Hg0.125Zn0.875S0.1875Se0.8125/InP heterostructure (substrate: InP(001)) by ML-HSE06 + SOC (remark: this method failed a lab check) => valence band offset E_v(first layer) − E_v(second layer) -0.2 eV
SiGe (Ge fraction 0.3125)/SiGe (Ge fraction 0.15625) heterostructure (substrate: Ge(110)) by ML-HSE06 + SOC (remark: this method failed a lab check) => valence band offset E_v(first layer) − E_v(second layer) 0.1 eV
GeSn (Sn fraction 0.0625)/Si heterostructure (substrate: Si(001)) by ML-HSE06 + SOC (remark: this method failed a lab check) => valence band offset E_v(first layer) − E_v(second layer) 1.2 eV
AlSb/In0.25Al0.75Sb on InAs(001) by ML-HSE06 + SOC (remark: this method failed a lab check) => valence band offset E_v(first layer) − E_v(second layer) -0.2 eV
In0.5Al0.5As0.5625Sb0.4375/In0.5Al0.5As0.3125Sb0.6875 heterostructure (substrate: InAs(001)) by ML-HSE06 + SOC (remark: this method failed a lab check) => valence band offset E_v(first layer) − E_v(second layer) -0.2 eV
In0.1875Ga0.8125As/GaP on GaAs(001) by ML-HSE06 + SOC (remark: this method failed a lab check) => valence band offset E_v(first layer) − E_v(second layer) 0.4 eV
Si/Si0.9375Ge0.0625 on Si(001) by ML-HSE06 + SOC (remark: this method failed a lab check) => valence band offset E_v(first layer) − E_v(second layer) -0.1 eV
Hg0.6875Cd0.3125Te/Hg0.375Cd0.625Te on Cd0.8125Mg0.1875Te(001) by ML-HSE06 + SOC (remark: this method failed a lab check) => valence band offset E_v(first layer) − E_v(second layer) 0.1 eV
Ge/AlGaAs (Al fraction 0.375) heterostructure (substrate: AlAs(001)) by ML-HSE06 + SOC (remark: this method failed a lab check) => valence band offset E_v(first layer) − E_v(second layer) 0.8 eV
GaAs0.5Sb0.5/In0.6875Al0.3125As on InP(001) by ML-HSE06 + SOC (remark: this method failed a lab check) => valence band offset E_v(first layer) − E_v(second layer) 0.5 eV
In0.5625Al0.4375As/InAs0.1875P0.8125 on InP(110) by ML-HSE06 + SOC (remark: this method failed a lab check) => valence band offset E_v(first layer) − E_v(second layer) 0.1 eV
SiGe (Ge fraction 0.28125)/Si0.8125Ge0.15625Sn0.03125 heterostructure (substrate: Si0.75Ge0.25(001)) by ML-HSE06 + SOC (remark: this method failed a lab check) => valence band offset E_v(first layer) − E_v(second layer) 0.0 eV